{"formula": "Ti₂Zr₃Sb₃N", "sg": "P6₃/mcm", "xc": "ML-r2SCAN", "estimated E_g [eV]": 0.00}
{"formula": "PdSc₂S₄", "sg": "Fd3̄m", "xc": "ML-r2SCAN", "estimated E_g [eV]": 0.00}
{"formula": "BaMg2Ni3Ag4", "sg": "R-3m", "xc": "ML-r2SCAN", "estimated E_g [eV]": 0.00}
{"formula": "NbAuCa₂O₆", "sg": "P2₁/m", "xc": "ML-r2SCAN", "estimated E_g [eV]": 1.45}
{"formula": "Au₆H₁₅NO₄", "sg": "C2", "xc": "ML-r²SCAN+rVV10", "estimated E_g [eV]": 0.65}
{"formula": "Pt₇Ga₂Zn₄₆Mg₁₅", "sg": "C2/m", "xc": "ML-r2SCAN", "estimated E_g [eV]": 0.00}
{"formula": "La4Ta4SbTe11S2", "sg": "P-4m2", "xc": "ML-r²SCAN+rVV10", "estimated E_g [eV]": 0.00}
{"formula": "MgCaSrSiO", "sg": "P4/mmm", "xc": "ML-r²SCAN+rVV10", "estimated E_g [eV]": 0.00}
{"formula": "Cu₄VMnTi₁₁Sr₂", "sg": "I4/mmm", "xc": "ML-r2SCAN", "estimated E_g [eV]": 0.00}
{"formula": "AuAl5Si4", "sg": "P3", "xc": "ML-r2SCAN", "estimated E_g [eV]": 0.00}
{"formula": "Zr4Ge3", "sg": "I-43d", "xc": "ML-PBEsol", "estimated E_g [eV]": 0.00}
{"formula": "TiCa₃O₅", "sg": "P2₁/m", "xc": "ML-r2SCAN", "estimated E_g [eV]": 3.71}
{"formula": "Dy₇Mg₈C₆", "sg": "R3̄m", "xc": "ML-r2SCAN", "remark": "4f levels left out", "estimated E_g [eV]": 0.00}
{"formula": "Mn₉Ti₂Mg₃S₁₆", "sg": "Fm3̄m", "xc": "ML-r²SCAN+rVV10", "estimated E_g [eV]": 0.00}
{"formula": "TlCdPd₂", "sg": "Fm3̄m", "xc": "ML-r2SCAN", "estimated E_g [eV]": 0.00}
{"formula": "Cd₃Mg₄Se₂S₅", "sg": "I4̄m2", "xc": "ML-r²SCANh", "estimated E_g [eV]": 2.98}
{"formula": "PaBe3P2O6F8", "sg": "P21", "xc": "ML-r²SCAN+rVV10", "estimated E_g [eV]": 1.12}
{"formula": "Hf₄Ir₄Nb₅", "sg": "I4/m", "xc": "ML-r2SCAN", "estimated E_g [eV]": 0.00}
{"formula": "Co₂MnW", "sg": "R3m", "xc": "ML-r2SCAN", "estimated E_g [eV]": 0.00}
{"formula": "In₄CdAs₄Se", "sg": "Imm2", "xc": "ML-TASK", "estimated E_g [eV]": 0.76}
{"formula": "Al₆Co₂BeO₁₂", "sg": "P1", "xc": "ML-r²SCAN+U", "estimated E_g [eV]": 3.80}
{"formula": "NiLuO₃", "sg": "Imma", "xc": "ML-r2SCAN", "estimated E_g [eV]": 0.00}
{"formula": "ZnMgSi", "sg": "P4/nmm", "xc": "ML-r²SCAN+rVV10", "estimated E_g [eV]": 0.00}
{"formula": "Tm₂O₂Se", "sg": "P3̄m1", "xc": "ML-r2SCAN", "remark": "4f levels left out", "estimated E_g [eV]": 2.56}